Machine-learning estimates, not calculations

Compound  Functional  Remark  Ideal work of separation (W_sep) [J/m²]
Pm3̄m PrMg(100) on P4₂/mnm MnO₂(100)  surrogate r²SCAN+rVV10  this method failed a lab check: work of separation  4.45